Estimates from a network trained on simulations for real and hypothetical materials

[ML-r²SCAN+rVV10 with HSE06 band edges] CoAl(110) on Ta3N5(011) (pseudobrookite structure): n-SBH = 0.19 eV
[ML-HSE06] LuScS3 [Pnma, no. 62]: high-frequency relative permittivity = 6.58